Surrogate-model predictions

We ran surrogate r²SCAN+rVV10 on hexagonal La(0001)/NbB(010) and found that its interfacial work of separation is 3.06 J/m^2.
When FeNi3(110)/RuAl(110) is calculated with surrogate r²SCAN+rVV10, the interfacial work of separation is 4.29 J/m^2.
We ran surrogate r²SCAN+rVV10 on Al(111) on RuO2(110) (rutile structure) (remark: this method has passed no lab check, and failed one on pairs that react) and found that its interfacial work of separation is 3.48 J/m^2.
When Mo3Ge(111)/NaInSe2(01-12) is calculated with surrogate r²SCAN+rVV10 (remark: this method failed a lab check: work of separation), the interfacial work of separation is 2.07 J/m^2.